{"compound": "CdO13Rb2Sc6Sn", "space_group": "No. 2", "method": "ML-DFT-HSE06", "estimated band gap [eV]": 5.0}
{"compound": "InZrTaO6", "space_group": "C2/c", "method": "ML-DFT-HSE06", "estimated band gap [eV]": 4.8}
{"compound": "Ge7Ni12Pt2", "space_group": "No. 174", "method": "ML-DFT-HSE06", "estimated band gap [eV]": 0.0}
{"compound": "Bi2Li6O7Rh2S7Si2", "space_group": "No. 4", "method": "ML-DFT-HSE06", "estimated band gap [eV]": 1.5}
{"compound": "AgCaF6Mg", "space_group": "No. 126", "method": "ML-DFT-HSE06", "estimated band gap [eV]": 2.5}
{"compound": "Cs2Na6Li2O5", "space_group": "R32", "method": "ML-DFT-HSE06", "estimated band gap [eV]": 3.3}
{"compound": "C4H4I2", "space_group": "No. 2", "method": "ML-DFT-HSE06", "estimated band gap [eV]": 3.4}
{"compound": "Sc2Cr3Co10Se20", "space_group": "Pnma", "method": "ML-GW (G0W0 from HSE06)", "estimated band gap [eV]": 0.5}
{"compound": "orthorhombic NiO3Pr", "method": "ML-DFT-HSE06", "remark": "4f levels left out", "estimated band gap [eV]": 0.0}
{"compound": "AlLiSe4Zr", "space_group": "No. 82", "method": "ML-DFT-HSE06", "estimated band gap [eV]": 2.5}
{"compound": "CdLiN", "space_group": "No. 216", "method": "ML-GW (G0W0 from r2SCAN)", "estimated band gap [eV]": 0.7}
{"compound": "NiSnTi", "space_group": "No. 216", "method": "ML-GW (G0W0 from r2SCAN)", "estimated band gap [eV]": 0.6}
{"compound": "C4H6N11BO2", "space_group": "No. 15", "method": "ML-DFT-HSE06", "estimated band gap [eV]": 4.5}
{"compound": "Cd3Co2SnO6", "space_group": "R-3c", "method": "ML-DFT-HSE06", "estimated band gap [eV]": 0.4}
{"compound": "F6K2RuTl", "space_group": "No. 225", "method": "ML-DFT-HSE06", "estimated band gap [eV]": 2.7}
{"compound": "As2Ca2KRb", "space_group": "No. 99", "method": "ML-DFT-HSE06", "estimated band gap [eV]": 2.1}
{"compound": "PdCr3N6", "space_group": "R-3", "method": "ML-DFT-HSE06", "estimated band gap [eV]": 0.0}
{"compound": "CsPdSi7Te12", "space_group": "No. 1", "method": "ML-DFT-HSE06", "estimated band gap [eV]": 1.3}
{"compound": "Be4P2Te", "space_group": "No. 156", "method": "ML-DFT-HSE06", "estimated band gap [eV]": 0.7}
{"compound": "O4PbZr", "space_group": "No. 194", "method": "ML-QSGW", "estimated band gap [eV]": 3.6}
{"compound": "F4Rb2Sr", "space_group": "No. 139", "method": "ML-DFT-HSE06", "estimated band gap [eV]": 7.5}
{"compound": "O14RhRu3Tl4", "space_group": "No. 51", "method": "ML-DFT-HSE06", "estimated band gap [eV]": 0.0}
{"compound": "BaO3Zn2", "space_group": "No. 44", "method": "ML-DFT-HSE06", "estimated band gap [eV]": 3.1}
{"compound": "RbN2H5S2O6", "space_group": "P212121", "method": "ML-DFT-HSE06", "estimated band gap [eV]": 7.4}